Calculated results with some random noise added

We ran approximate HSE06 on a substitutional F impurity at the O site neighboring a substitutional Si impurity at the Hf site in ordered Hf0.5Zr0.5O2 in Pc (an ordered alloy) (remark: some electrons of F_O–Si_Hf(-3) may be the host's own; some electrons of F_O–Si_Hf(-5) may be the host's own; F_O–Si_Hf(-5) may not be converged) and found that its (−3/−5) CTL above the VBM is 5.49 eV.
We ran approximate HSE06 on a substitutional N impurity at the O site neighboring H in an interstitial position in zircon-type HfSiO4 (remark: N_O–H_i(-2) is lower with its parts further apart) and found that its (0/−2) CTL above the VBM is 6.44 eV.
When a substitutional Mg impurity at the Al site neighboring an Al monovacancy in α-Al2O3 in R-3c is calculated with approximate HSE06 (remark: Mg_Al–v_Al(+2) can rearrange into a lower defect; the host may rearrange around Mg_Al–v_Al(+2); Mg_Al–v_Al can rearrange into a lower defect; v_Al(+2) can rearrange into a lower defect; the host may rearrange around v_Al(+2); v_Al can rearrange into a lower defect), the binding energy (Mg(Al)⁰ + V(Al)⁺² -> (Mg(Al)-V(Al))⁺², positive if bound) is 1.16 eV.
When Cl migration by the interstitial mechanism in AlN in P63mc (wurtzite, charge -1) is calculated with approximate HSE06 (remark: r2SCAN's barrier changed by +0.32 eV from the smaller supercell to the larger, so it may not be converged in the cell's size), the migration barrier within the (0 0 1) plane is 0.9 eV.
When a substitutional Al impurity at the La site neighboring a substitutional Zr impurity at the La site in hexagonal La2O3 in P-3m1 is calculated with approximate HSE06 (remark: the host may rearrange around Al_La–Zr_La(+2)), the binding energy (Al(La)⁺¹ + Zr(La)⁺¹ -> (Al(La)-Zr(La))⁺², positive if bound) is 0.02 eV.
When a substitutional C impurity at the O site neighboring a substitutional Mg impurity at the Ga site in monoclinic Ga2O3 is calculated with approximate HSE06, the binding energy (neutral defects, positive if bound) is 2.12 eV.
When substitutional N neighboring substitutional Sn in Si is calculated with approximate HSE06, the binding energy (EF at midgap, positive if bound) is 0.9 eV.
When a hafnium–oxygen divacancy in polar orthorhombic HfO2 in Pca21 is calculated with approximate HSE06 (remark: the host may rearrange around v_Hf–v_O(0); v_Hf can rearrange into a lower defect), the binding energy (V(Hf)⁻² + V(O)⁺² -> (V(Hf)-V(O))⁰, positive if bound) is 2.24 eV.
We ran approximate HSE06 on Ge on Si's site next to interstitial O in 4H-SiC in P63mc and found that its binding energy (EF at midgap, positive if bound) is 0.1 eV.
When a substitutional Zn impurity at the In site neighboring a substitutional Zn impurity at the In site in bixbyite In2O3 is calculated with approximate HSE06 (remark: the host may rearrange around Zn_In–Zn_In(+1)), the (+1/0) CTL above the VBM is 0.73 eV.
We ran approximate r2SCAN on F migration by the interstitial mechanism in InGaZnO4 in P2/m (ordered crystalline, charge -1) and found that its migration barrier along [0 1 0] is 1.35 eV.
When a substitutional B impurity at the Mg site neighboring a substitutional Ti impurity at the Mg site in MgO is calculated with approximate HSE06 (remark: B_Mg–Ti_Mg can rearrange into a lower defect), the (0/−1) CTL below the CBM is 0.81 eV.
When interstitial Mg diffusion in ZnTe (+2 charge state) is calculated with approximate r2SCAN, the Em (3D) is 0.7 eV.
When interstitial Fe diffusion in ordered zinc blende Si0.5Ge0.5 in F-43m (+1 charge state, unpaired electrons: 3) is calculated with approximate r2SCAN (remark: The search reached its limit of time before it had tried every likely hop, so a lower path is likelier than usual), the Em (3D) is 0.64 eV.
We ran approximate r2SCAN on diffusion of Ti-site Nb via Ti vacancies in rock salt TiC in Fm-3m (remark: The search reached its limit of time before it had tried every likely hop, so a lower path is likelier than usual; The C atoms round a vacancy of Ti can bond to each other in many ways, of which a search meets only some) and found that its Em (3D) is 6.77 eV.
We ran approximate HSE06 on N on O's site next to Si on Al's site in rhombohedral LaAlO3 in R-3c and found that its binding energy (N(O)⁻¹ + Si(Al)⁺¹ -> (N(O)-Si(Al))⁰, positive if bound) is 0.7 eV.
When diffusion of Ga-site Y via Ga vacancies in GaP (-3 charge state) is calculated with approximate HSE06, the Em (3D) is 2.3 eV.
When diffusion of Sn-site Al via Sn vacancies in rutile SnO2 in P42/mnm (-5 charge state) is calculated with approximate HSE06 (remark: The guest and the vacancy have formal charges of one sign, so they may repel, and be kept together only by the definition), the Em (3D) is 1.92 eV.
We ran approximate HSE06 on substitutional N neighboring the C self-interstitial in diamond (C) and found that its binding energy (N(C)⁰ + C(i)⁻¹ -> (N(C)-C(i))⁻¹, positive if bound) is 5.64 eV.
When interstitial Sn diffusion in AlAs (+2 charge state) is calculated with approximate r2SCAN, the Em (3D) is 1.18 eV.
We ran approximate HSE06 on a substitutional Cl impurity at the O site neighboring a substitutional Sn impurity at the Zn site in ZnO and found that its (+3/+1) CTL above the VBM is 1.73 eV.
When Ti migration by the interstitial mechanism in Y2O3 in Ia-3 (bixbyite, charge +4) is calculated with approximate HSE06 (remark: r2SCAN's barrier changed by -0.51 eV from the smaller supercell to the larger, so it may not be converged in the cell's size), the Em (3D) is 1.42 eV.
When C on N's site next to Si on B's site in BN in F-43m is calculated with approximate HSE06, the binding energy (EF at the VBM, positive if bound) is -0.01 eV.
We ran approximate r2SCAN on interstitial Cu diffusion in bulk 2H-WS2 in P63/mmc (+1 charge state) and found that its migration barrier within the (0 0 1) plane is 0.66 eV.
We ran approximate HSE06 on a substitutional Mg impurity at the Si site neighboring Na in an interstitial position in α-quartz SiO2 in P3221 (remark: the host may rearrange around Mg_Si–Na_i(+2); the host may rearrange around Mg_Si(+1); a lower state of Mg_Si(+1) may be missing) and found that its binding energy (Mg(Si)⁺¹ + Na(i)⁺¹ -> (Mg(Si)-Na(i))⁺², positive if bound) is 0.74 eV.
We ran approximate HSE06 on interstitial Zr diffusion in GaN (+2 charge state) and found that its migration barrier within the (0 0 1) plane is 1.75 eV.
We ran approximate HSE06 on interstitial Ge diffusion in zinc blende BAs in F-43m (+2 charge state) (remark: In r2SCAN a form with the displaced host atom further from the guest, or the host further rearranged, lies up to 0.7 eV below the lowest compact form) and found that its Em (3D) is 1.89 eV.
When a substitutional Mg impurity at the Ti site neighboring a substitutional Y impurity at the Ti site in anatase TiO2 in I41/amd is calculated with approximate HSE06 (remark: the host may rearrange around Mg_Ti–Y_Ti(0)), the binding energy (neutral defects, positive if bound) is 1.06 eV.
When Ta migration by the interstitial mechanism in BeO in P63mc (wurtzite, charge +2, unpaired electrons: 1) is calculated with approximate r2SCAN, the migration barrier within the (0 0 1) plane is 1.63 eV.
We ran approximate HSE06 on a substitutional N impurity at the P site neighboring H in an interstitial position in InP and found that its (+1/0) CTL above the VBM is 1.18 eV.
We ran approximate HSE06 on H in an interstitial position in C-type Sc2O3 and found that its (+1/−1) CTL above the VBM is 3.4 eV.
When a Ge monovacancy neighboring H in an interstitial position in rutile GeO2 is calculated with approximate HSE06 (remark: the host may rearrange around v_Ge–H_i(0); v_Ge–H_i can rearrange into a lower defect; v_Ge(0) can rearrange into a lower defect; the host may rearrange around v_Ge(0); v_Ge can rearrange into a lower defect), the binding energy (neutral defects, positive if bound) is 4.22 eV.